Machine-learning estimates, not calculations

formula & theory & remark & ideal work of separation [J m-2] \\
\hline
BaSO$_{4}$(100) covered by Ni(001) & estimated r2SCAN+rVV10 & this method failed a lab check: a work of adhesion's change between two substrates & 0.71 \\
NbGe$_{2}$(0001)/ScPd$_{3}$(111) & estimated r2SCAN+rVV10 & - & 3.42 \\
SiO$_{2}$(001) [P4$_{1}$2$_{1}$2]/K$_{2}$PtS$_{2}$(001) & estimated r2SCAN+rVV10 & - & 0.48 \\
ZnSnF$_{6}$(01$\bar{1}$2)/4H SiC(11$\bar{2}$0) & estimated r2SCAN+rVV10 & - & 2.77 \\
BiOBr(001)/CaCN$_{2}$(01$\bar{1}$2) & estimated r2SCAN+rVV10 & - & 0.28 \\
rhombohedral Ga$_{2}$O$_{3}$(0001)/MgI$_{2}$(0001) & estimated r2SCAN+rVV10 & - & 0.32 \\
P6/mmm ThIr5(0001) on P-3m1 Ta2C(0001) & estimated r2SCAN+rVV10 & - & 6.69 \\